Compound, Functional, Remark, Electron barrier height [eV]
fcc Cu(110) on top of tetragonal SnO2(100), ML-r2SCAN+rVV10 with HSE06 band edges, this method failed a lab check, -0.2
"tetragonal TiAl3(001) on top of orthorhombic AlGaN2(010) [wurtzite (10-10)], fit 4", ML-r2SCAN+rVV10 with HSE06 band edges, this method failed a lab check, 1.7
"I4/m Ti5Se4(110) on R-3c Al2O3(01-12), fit 4", ML-r2SCAN+rVV10 with HSE06 band edges, this method failed a lab check, 3.4
tetragonal TiAlN2(001) [rock salt (100)] on top of rhombohedral RbNdS2(0001), ML-r2SCAN+rVV10 with HSE06 band edges, this method failed a lab check; 4f levels left out, 2.3